Output of a DFT surrogate for known or invented materials (not calculations):

When Sr2Mg2V2O9 [I-42m] is calculated with ML-r2SCAN, the mean lattice thermal conductivity with one isotope of each element at 300 K by the Boltzmann equation in r2SCAN is 2.11 W/(m K). We ran ML-r2SCAN+rVV10 on Y2Zn2Se5 [C2221] and found that its mean lattice thermal conductivity with one isotope of each element at 300 K by the Boltzmann equation in r2SCAN is 1.80 W/(m K). We ran ML-r2SCAN+rVV10 on Li2PbGeSe4 [I-42m] and found that its mean lattice thermal conductivity with one isotope of each element at 300 K by the Boltzmann equation in r2SCAN is 0.68 W/(m K). We ran ML-r2SCAN+rVV10 on CaAl2Te4 [I-4] (evaluated at temperature T = 300 K) and found that its isotopically pure lattice thermal conductivity is 0.74 W/(m K). We ran ML-r2SCAN+rVV10 on Cs18Br19 [P-1] (temperature: 300) and found that its mean lattice thermal conductivity with one isotope of each element at 300 K by the Boltzmann equation in r2SCAN is 0.34 W/(m K). We ran ML-r2SCAN on KZnAs [P4/nmm] and found that its mean lattice thermal conductivity with one isotope of each element at 300 K by the Boltzmann equation in r2SCAN is 2.72 W/(m K). We ran ML-r2SCAN+rVV10 on Cs2LiScBi2 [Ibam] and found that its mean lattice thermal conductivity with one isotope of each element at 300 K by the Boltzmann equation in r2SCAN is 1.34 W/(m K). We ran ML-r2SCAN on Li2HfSc2SnS8 [Imma] (evaluated at temperature T = 300 K) and found that its isotopically pure lattice thermal conductivity is 4.6 W/(m K). When MgSb2O6 [P42/mnm] is calculated with ML-r2SCAN, the mean lattice thermal conductivity with one isotope of each element at 300 K by the Boltzmann equation in r2SCAN is 30.6 W/(m K). We ran ML-r2SCAN on Sc2CdO4 [C2/m] (at 300 K) and found that its isotopically pure lattice thermal conductivity is 6.9 W/(m K). We ran ML-r2SCAN+U on Ni2NbO5 [I4mm] (at 300 K) and found that its isotopically pure lattice thermal conductivity is 4.9 W/(m K). We ran ML-r2SCAN+U on Bi2MnSnO6 [R3] (at 300 K) and found that its isotopically pure lattice thermal conductivity is 2.74 W/(m K). When In6Sb4Te3 [R3] is calculated with ML-r2SCAN+rVV10, the mean lattice thermal conductivity with one isotope of each element at 300 K by the Boltzmann equation in r2SCAN is 2.65 W/(m K). We ran ML-r2SCAN on half-Heusler HfCoAs and found that its mean lattice thermal conductivity with one isotope of each element at 300 K by the Boltzmann equation in r2SCAN is 21.2 W/(m K). When VOF3 [I41/a] (temperature: 300) is calculated with ML-r2SCAN, the mean lattice thermal conductivity with one isotope of each element at 300 K by the Boltzmann equation in r2SCAN is 1.17 W/(m K). We ran ML-r2SCAN+rVV10 on H9C10N2 [P21] (evaluated at temperature T = 300 K) and found that its isotopically pure lattice thermal conductivity is 1.58 W/(m K).